ML-DFT (r2SCAN) gives Sc3NbN4 [Pm-3m] a product of electrical resistivity ρ and carrier mean free path λ of 11.9 ×10⁻¹⁶ Ω m². ML-DFT (r2SCAN) gives monoclinic Mo2Zr4Si3C3 [C2/c] a product of electrical resistivity ρ and carrier mean free path λ of 24.1 ×10⁻¹⁶ Ω m². ML-DFT (r2SCAN) gives rhombohedral SnCo4Sc3 [R-3m] a product of electrical resistivity ρ and carrier mean free path λ of 28.1 ×10⁻¹⁶ Ω m². ML-DFT (r2SCAN) predicts that rhombohedral InTaY [R3m] has a product of electrical resistivity ρ and carrier mean free path λ of 23.8 ×10⁻¹⁶ Ω m². ML-DFT (r2SCAN) predicts that tetragonal Zn4AuPd5 [P4/mmm] has a product of electrical resistivity ρ and carrier mean free path λ of 12.0 ×10⁻¹⁶ Ω m². ML-DFT (r2SCAN) gives orthorhombic Sn2TaTi3 [Cmmm] a product of electrical resistivity ρ and carrier mean free path λ of 21.0 ×10⁻¹⁶ Ω m². ML-DFT (r2SCAN) gives tetragonal Au5NiBa8 [I-4] a product of electrical resistivity ρ and carrier mean free path λ of 38.6 ×10⁻¹⁶ Ω m². ML-DFT (r2SCAN) predicts that cubic Zn16Os7Zr6 [Fm-3m] has a product of electrical resistivity ρ and carrier mean free path λ of 24.3 ×10⁻¹⁶ Ω m². ML-r2SCAN+rVV10 gives orthorhombic PdBa3I2 [Immm] a product of electrical resistivity ρ and carrier mean free path λ of 55.8 ×10⁻¹⁶ Ω m². ML-DFT (r2SCAN) predicts that ScLa2Co9 [R-3m] has a product of electrical resistivity ρ and carrier mean free path λ of 19.2 ×10⁻¹⁶ Ω m². ML-DFT (r2SCAN) gives Cu2ScCaO [P4/mmm] a product of electrical resistivity ρ and carrier mean free path λ of 14.6 ×10⁻¹⁶ Ω m². ML-DFT (r2SCAN) gives rhombohedral YCaAs2 [R-3m] a product of electrical resistivity ρ and carrier mean free path λ of 18.3 ×10⁻¹⁶ Ω m². ML-DFT (r2SCAN) gives tetragonal Pt4RhTi5 [P4/mmm] a product of electrical resistivity ρ and carrier mean free path λ of 10.8 ×10⁻¹⁶ Ω m². ML-DFT (r2SCAN) predicts that orthorhombic Rh2RuCo14VTa14 [Cmmm] has a product of electrical resistivity ρ and carrier mean free path λ of 19.1 ×10⁻¹⁶ Ω m². ML-DFT (r2SCAN) gives Ca2ScRh7Sb3 [I-4m2] a product of electrical resistivity ρ and carrier mean free path λ of 20.9 ×10⁻¹⁶ Ω m². ML-DFT (r2SCAN) gives rhombohedral CoScS2 [R3m] a product of electrical resistivity ρ and carrier mean free path λ of 92 ×10⁻¹⁶ Ω m². ML-DFT (r2SCAN) predicts that trigonal VCaEu2Se2N2 [P3m1] has a product of electrical resistivity ρ and carrier mean free path λ of 142 ×10⁻¹⁶ Ω m². ML-DFT (r2SCAN) predicts that monoclinic RhAu3Ti2 [C2/m] has a product of electrical resistivity ρ and carrier mean free path λ of 23.1 ×10⁻¹⁶ Ω m². ML-DFT (r2SCAN) predicts that Zr2Ti4C2N [Pm-3m] has a product of electrical resistivity ρ and carrier mean free path λ of 15.6 ×10⁻¹⁶ Ω m². ML-DFT (r2SCAN) predicts that ZrTi4Mn2 [Cmmm] has a product of electrical resistivity ρ and carrier mean free path λ of 14.3 ×10⁻¹⁶ Ω m². ML-DFT (r2SCAN) predicts that tetragonal CaNi3Te2 [I4/mmm] has a product of electrical resistivity ρ and carrier mean free path λ of 15.9 ×10⁻¹⁶ Ω m². ML-DFT (r2SCAN) predicts that FeGaGe [Fddd] has a product of electrical resistivity ρ and carrier mean free path λ of 18.1 ×10⁻¹⁶ Ω m². ML-DFT (r2SCAN) predicts that monoclinic SrSi2Pd3 [C2/m] has a product of electrical resistivity ρ and carrier mean free path λ of 19.8 ×10⁻¹⁶ Ω m². ML-DFT (r2SCAN) gives ZrTi2Pd9 [P4/mmm] a product of electrical resistivity ρ and carrier mean free path λ of 39.8 ×10⁻¹⁶ Ω m². ML-DFT (r2SCAN) predicts that tetragonal Ti3ThON3 [P-42_1m] has a product of electrical resistivity ρ and carrier mean free path λ of 15.1 ×10⁻¹⁶ Ω m². ML-DFT (r2SCAN) gives monoclinic NiCo3Si4 [P2_1] a product of electrical resistivity ρ and carrier mean free path λ of 28.2 ×10⁻¹⁶ Ω m². ML-DFT (r2SCAN) predicts that orthorhombic RbMn4 [Cccm] has a product of electrical resistivity ρ and carrier mean free path λ of 39.5 ×10⁻¹⁶ Ω m². ML-DFT (r2SCAN) gives cubic Cu6Y12Ca [Im-3] a product of electrical resistivity ρ and carrier mean free path λ of 46.7 ×10⁻¹⁶ Ω m². ML-DFT (r2SCAN) gives monoclinic Re2Th2Ge2N [C2/m] a product of electrical resistivity ρ and carrier mean free path λ of 34.7 ×10⁻¹⁶ Ω m². ML-DFT (r2SCAN) predicts that hexagonal Tl27Rb14Cs [P-62m] has a product of electrical resistivity ρ and carrier mean free path λ of 86 ×10⁻¹⁶ Ω m². ML-DFT (r2SCAN) predicts that monoclinic Mg2Te4C3As3 [C2/c] has a product of electrical resistivity ρ and carrier mean free path λ of 71 ×10⁻¹⁶ Ω m². ML-DFT (r2SCAN) gives Y6As5P [C2/m] a product of electrical resistivity ρ and carrier mean free path λ of 109 ×10⁻¹⁶ Ω m².